Rough figures, taken from calculations and perturbed at random

MgO (Fm-3m), Sc on Mg's site next to a vacancy of Mg / approximate HSE06 hybrid DFT / (+/0) donor level above the valence band 0.73 eV
alpha-quartz O$_{2}$Si (P3$_{2}$21), As-B pair (As$_\text{Si}$–B$_\text{Si}$) / approximate HSE06 hybrid DFT / (+/0) donor level above the valence band 0.99 eV